* Na₂MgNpO₄ [P2/m, no. 10]: ML-r²SCAN electron effective mass 6.5 m_e
* ScHfAsS₂ [R3̄m, no. 166], S monovacancy (VS), optimal growth conditions for forming the defect: ML-r²SCAN+rVV10 with HSE06 band edges (remark: further charges may be stable) formation energy with Fermi level in mid gap 1.57 eV
* Br impurity in Ag at T = 450 K: ML-r²SCAN free energy of segregation to grain boundaries -0.57 eV
* AgMgGaSe3 [Cm], Sr on Ag's site, in the growth that favours it most: ML-r²SCAN+rVV10 with HSE06 band edges (remark: further charges may be stable) formation energy with Fermi level in mid gap 1.61 eV